MgGeO2Cl2 in Pn-3m; ML-r²SCAN; shear modulus 40.3 GPa
tetragonal Cu<sub>2</sub>BeSiTe<sub>4</sub> in I-4, tetragonal; ML-r2SCAN+rVV10; shear modulus 33.0 GPa